According to ML-r2SCAN + SOC, O<sub>6</sub>PtSnSr<sub>2</sub> [R-3m] has a hole-band spin splitting of 0.0 meV.
According to ML-r2SCAN + SOC, Co<sub>2</sub>I<sub>8</sub>Zn [P-3] has a hole-band spin splitting of 0.0 meV.